MnTiSe4 (P-3m1)
functional: ML-r²SCAN
plasma frequency ωp: 1.48 eV

Y8As4S3 (C2/m)
functional: ML-r²SCAN
plasma frequency ωp: 2.97 eV

triclinic VTi₃Nb (P-1, triclinic)
functional: ML-r²SCAN
plasma frequency ωp: 2.34 eV

RhIrSnTe (Pmn21)
functional: ML-r²SCAN
plasma frequency ωp: 3.37 eV

monoclinic Mn₇Ga₄ (C2/m, monoclinic)
functional: ML-r²SCAN
plasma frequency ωp: 2.36 eV

tetragonal CaMgZnInPt (P-4, tetragonal)
functional: ML-r²SCAN
plasma frequency ωp: 4.94 eV

YPd2Si (Pnma)
functional: ML-r²SCAN
plasma frequency ωp: 2.47 eV

Ac6La2InFe2Re (Cmcm)
functional: ML-r²SCAN
plasma frequency ωp: 2.03 eV

hexagonal CaRh₂Ga₉ (P6/mmm, hexagonal)
functional: ML-r²SCAN
plasma frequency ωp: 3.47 eV

orthorhombic La₄CuAgSe₂ (Cmcm, orthorhombic)
functional: ML-r²SCAN+rVV10
plasma frequency ωp: 2.34 eV

rhombohedral Sc₃Cu₂Zn₇ (R-3m, rhombohedral)
functional: ML-r²SCAN
plasma frequency ωp: 4.63 eV

rhombohedral ScRh₃Si₇ (R-3c, rhombohedral)
functional: ML-r²SCAN
plasma frequency ωp: 1.58 eV

Fe3NiIrPt (Amm2)
functional: ML-r²SCAN
plasma frequency ωp: 4.26 eV

hexagonal Sr₄ScAl₆Au₄ (P6/mmm, hexagonal)
functional: ML-r²SCAN
plasma frequency ωp: 3.30 eV

monoclinic Mg₂Ga₂Sn (P2₁/c, monoclinic)
functional: ML-r²SCAN
plasma frequency ωp: 5.37 eV

tetragonal La₃ScZn₉Ga₃Ag₂ (P4/mmm, tetragonal)
functional: ML-r²SCAN
plasma frequency ωp: 3.72 eV

Hg2GeSe (Pmn21)
functional: ML-r²SCAN+rVV10
plasma frequency ωp: 1.54 eV

DyEr2Mn12Al8Cu16 (I4/mmm)
functional: ML-r²SCAN
plasma frequency ωp: 2.37 eV

rhombohedral CuAu₄Al₂ (R-3m, rhombohedral)
functional: ML-r²SCAN
plasma frequency ωp: 7.39 eV

orthorhombic Ba₂Ir₃As₄ (Fmmm, orthorhombic)
functional: ML-r²SCAN
plasma frequency ωp: 2.17 eV

orthorhombic BaCa₇Ag₅ (Imm2, orthorhombic)
functional: ML-r²SCAN
plasma frequency ωp: 2.62 eV

Ag5MgZn2 (I4/mcm)
functional: ML-r²SCAN
plasma frequency ωp: 7.31 eV

tetragonal Ca₂YMg₃ (P4/mmm, tetragonal)
functional: ML-r²SCAN
plasma frequency ωp: 4.05 eV

orthorhombic YNi₅Ge₂ (Immm, orthorhombic)
functional: ML-r²SCAN
plasma frequency ωp: 3.34 eV